Task: estimate the ML-r2SCAN result for Ga4Mn8Ca5Sr10 (#166).
Answer: elastic anisotropy (universal index) 0.31

Task: estimate the ML-r2SCAN+rVV10 result for Ba3Se (#166).
Answer: elastic anisotropy (universal index) 3.9